Surrogate-model predictions

Q: What does ML-hybrid DFT (HSE06) give for P on Hf's site next to W on Hf's site in HfO2 in Pca21 (remark: shallow levels aren't counted)?
A: The (-2/-1) level's depth below the conduction band minimum is 1.19 eV.